Surrogate-model predictions

ML-predicted HSE06 hybrid DFT predicts that the K–Ba complex (Kᵢ–Ba(Al)) in α-alumina (R-3c, no. 167) has a binding energy (positive if they attract) (between neutral defects) of 7.29 eV.